| Crystal | Space group | Case | Functional | Remark | Result |
|---|---|---|---|---|---|
| Hf1 N5 Y4 | I4, no. 79 | neutral N vacancy defect (Vac(N)), nitrogen-rich environment | ML-DFT (r2SCAN) | - | defect formation enthalpy ΔHf 4.33 eV |
| B2 Mg1 Mn2 O6 | R3, no. 146 | - | ML-r2SCAN+U | - | electron effective mass m* 0.50 m0 |
| Y7FeI12 | P-1 | - | ML-r2SCAN+rVV10 | without LO-TO splitting | highest phonon wavenumber at q = 0 (without LO–TO splitting) 243 1/cm |
| P1 Pd8 Sb2 | C2/m, no. 12 | P_Sb + Sb_P antisite pair, charge: 0 | ML-DFT (r2SCAN) | - | energy cost of swapping two nearby atoms 0.61 eV |